According to an ML model of a dielectric-dependent hybrid with spin–orbit coupling, Y0.5Bi0.5ScO3/BiGaO3, pseudomorphic on CaZrO3(001) (remark: this method failed a lab check) has a conduction band offset Ec(second layer) − Ec(first layer) of -0.98 eV.